{"compound": "Y2O3–GeO2–ZrO2 glass (56.2 mol% Y2O3, 35.9 mol% GeO2, 7.8 mol% ZrO2)", "method": "ML-r2SCAN+rVV10", "remark": "a learned potential made the glass", "tensile modulus [GPa]": 108}
{"compound": "GeHf2Sc2Si2Te", "space_group": "No. 63", "method": "ML-r2SCAN meta-GGA", "estimated energy band gap [eV]": 0.0}